Surrogate-model predictions (not simulated directly):

According to ML-r2SCAN+rVV10, P4/mmm MnIr(110) on I4/mmm NbPd3(001) (remark: this method failed a lab check) has an ideal work of separation (W_sep) of 5.07 J m-2.
At the ML-r2SCAN+rVV10 level, orthorhombic indium monosulfide (010)/monoclinic AlGa3N4 (010) [wurtzite (11-20)] (remark: this method failed a lab check) shows an ideal work of separation (W_sep) of 1.53 J m-2.
According to ML-r2SCAN+rVV10, I-42d AgGaTe2(110) on P6/mmm HfB2(0001) (remark: this method failed a lab check) has an ideal work of separation (W_sep) of 2.63 J m-2.
At the ML-r2SCAN+rVV10 level, tetragonal silver gallium telluride (101)/silica (001) [P4_12_12] (remark: this method failed a lab check) shows an ideal work of separation (W_sep) of 1.15 J m-2.
At the ML-r2SCAN+rVV10 level, cubic lithium antimonide (100)/cubic aluminum (111) (remark: this method failed a lab check) shows an ideal work of separation (W_sep) of 1.00 J m-2.
At the ML-r2SCAN+rVV10 level, trigonal palladium ditelluride (0001)/cubic strontium chloride (111) (remark: this method failed a lab check) shows an ideal work of separation (W_sep) of 0.25 J m-2.
At the ML-r2SCAN+rVV10 level, tetragonal ruthenium dioxide (101)/hexagonal molybdenum disulfide (0001), lattice match 2 (remark: this method failed a lab check) shows an ideal work of separation (W_sep) of 0.43 J m-2.
At the ML-r2SCAN+rVV10 level, cubic YAg (110)/rhombohedral CaSnF6 (01-12) (remark: this method failed a lab check) shows an ideal work of separation (W_sep) of 2.95 J m-2.
According to ML-r2SCAN+rVV10, Pm-3n V3Sb(110) on P63mc BeO(10-10) (remark: this method failed a lab check) has an ideal work of separation (W_sep) of 1.78 J m-2.
According to ML-r2SCAN+rVV10, tetragonal iron platinum (001)/rhombohedral LaCuO3 (11-20) (remark: this method failed a lab check) has an ideal work of separation (W_sep) of 4.81 J m-2.
At the ML-r2SCAN+rVV10 level, hexagonal molybdenum monocarbide (10-10)/tetragonal PdHg (110) (remark: this method failed a lab check) shows an ideal work of separation (W_sep) of 2.38 J m-2.
According to ML-r2SCAN+rVV10, cubic Pd13Te3 (111)/hexagonal silver cobalt oxide (0001) (remark: this method failed a lab check) has an ideal work of separation (W_sep) of 2.48 J m-2.